formula  symmetry  functional  remark  result
amorphous Ta47Ti32Ge21 oxide  -  ML-r2SCAN  a learned potential made the glass  static relative permittivity 17
Na₂CaGeCl₆  R3, #146  ML-r2SCAN+rVV10  without LO-TO splitting  maximum zone-center phonon frequency (no LO-TO splitting) 270 cm-1